Learned estimates of DFT results (not calculations):

Compound, Space group, System, Functional, "Defect's deepest level, from the nearer band edge [eV]"
triclinic Al1 Cd2 Li1 Mg1 S6 Zn1, #1, Pb on the S site, "ML-r2SCAN+rVV10, against HSE06's band edges", 1.42